Calculated results with some random noise added

[approximate HSE06] cubic Y2O3 [Ia-3], F on O's site next to Zr on Y's site: binding energy for F_O(0) + Zr_Y(+1) → F_O–Zr_Y(+1) = 0.48 eV